Fe2(CN2)3 (R-3c) by ML-r2SCAN and HSE06 => refractive index 2.3
MgZr2O5 (Cmcm) by ML-HSE06 => refractive index 1.9
O<sub>16</sub>SnZr<sub>7</sub> (I-4m2) by ML-PBEsol, of the electrons alone, at long wavelengths => refractive index 2.4
B<sub>2</sub>InNbO<sub>6</sub> (Pmn2<sub>1</sub>) by ML-HSE06 => refractive index 1.9
CrNiO<sub>12</sub>P<sub>3</sub>Ti (R3c) by ML-r2SCAN+U and HSE06 => refractive index 1.8
RbLaZnTe3 (Cmcm) by ML-HSE06 => refractive index 2.4
KCuVO4 (P21/c) by ML-HSE06 => refractive index 1.9
Ba<sub>24</sub>Cr<sub>7</sub>O<sub>48</sub>Te (Cm) by ML-HSE06 => refractive index 1.9
AgLuSe<sub>4</sub>Zr (Imma) by ML-HSE06 => refractive index 2.8
Lu2CrTeO8 (Cmmm) by ML-HSE06 => refractive index 2.1
Au<sub>3</sub>HP<sub>4</sub>Si<sub>4</sub> (R3m) by ML-HSE06 => refractive index 3.3
Bi<sub>4</sub>MgSb<sub>2</sub>Se<sub>12</sub>Sr<sub>2</sub> (R-3m) by ML-r2SCAN, of the electrons alone, at long wavelengths => refractive index 3.4
SrMn3(As2O7)2 (P21/c) by ML-r2SCAN+U and HSE06 => refractive index 1.8
BaLu2O4 (Cmcm) by ML-r2SCAN => refractive index 2.0
Ba3Hf2O7 (I4/mmm) by ML-r2SCANh, of the electrons alone, at long wavelengths => refractive index 2.0
GaKS<sub>2</sub> (Pna2<sub>1</sub>) by ML-HSE06 => refractive index 2.0
Au<sub>6</sub>Ga<sub>3</sub>Mn<sub>2</sub>O<sub>53</sub>S<sub>12</sub>Zn<sub>3</sub> (P-1) by ML-HSE06 => refractive index 1.8
Ba2InUO6 (Imm2) by ML-HSE06 => refractive index 2.0
CaClF (P4/nmm) by ML-r2SCAN => refractive index 1.7
SrB2C6 (Fmm2) by ML-HSE06 => refractive index 3.0
Cs<sub>2</sub>Mn<sub>3</sub>Te<sub>4</sub> (Ibam) by ML-HSE06 => refractive index 2.3
O<sub>6</sub>SSnSr (P2<sub>1</sub>/m) by ML-r2SCAN => refractive index 1.7
CdH<sub>2</sub>S<sub>2</sub> (P-3m1) by ML-HSE06 => refractive index 2.1
GeO<sub>8</sub>Sb<sub>2</sub>Ti (Cc) by ML-HSE06, on the structure from r2SCAN+U, of the electrons alone, at long wavelengths => refractive index 2.2
CaH<sub>9</sub>Re (Cmcm) by ML-HSE06 => refractive index 1.9
As<sub>4</sub>La<sub>2</sub>O<sub>15</sub>Si (P2<sub>1</sub>2<sub>1</sub>2) by ML-r2SCAN => refractive index 1.7
GeO<sub>4</sub>Se (P2<sub>1</sub>/m) by ML-r2SCAN, of the electrons alone, at long wavelengths => refractive index 1.9
MgP4 (P41212) by ML-r2SCAN => refractive index 3.0
MgCo2(RuO4)2 (P21/c) by ML-r2SCAN+U and HSE06 => refractive index 2.7
AcInO<sub>6</sub>SrTi (F-43m) by ML-HSE06, of the electrons alone, at long wavelengths => refractive index 2.1
As<sub>2</sub>Hg (P-3m1) by ML-HSE06 => refractive index 3.5
Ag<sub>2</sub>La<sub>2</sub>O<sub>2</sub>SeTe (P4mm) by ML-HSE06 => refractive index 2.6